Task: estimate the ML-r2SCAN+rVV10 result for the (001) monoclinic ordered Ta2Te0.25Se0.75 surface (C2/m).
Answer: electron work function 3.95 eV

Task: estimate the ML-DFT (r2SCAN) result for the (0001) trigonal AuFe3Ga2 surface (P-3m1).
Answer: electron work function 4.51 eV

Task: estimate the ML-DFT (r2SCAN) result for the (210) cubic CaPt2Sn surface (Fm-3m).
Answer: electron work function 3.34 eV

Task: estimate the ML-DFT (r2SCAN) result for the (111) tetragonal Sr3IrO7 surface (P4/mbm).
Answer: electron work function 5.16 eV

Q: What does ML-DFT (r2SCAN) give for the (221) surface of TiPd3 (Pm-3m)?
A: The electron work function is 4.49 eV.

Q: What does ML-DFT (PBEsol) give for the (100) orthorhombic La3RuGe2 surface (Pnma)?
A: The electron work function is 2.97 eV.

Task: estimate the ML-DFT (r2SCAN) result for the (11-1) monoclinic Ba7In4GaCu2Au3 surface (C2/c).
Answer: electron work function 2.37 eV

Task: estimate the ML-DFT (r2SCAN) result for the (10-10) hexagonal Te2YO surface (P63/mmc).
Answer: electron work function 4.59 eV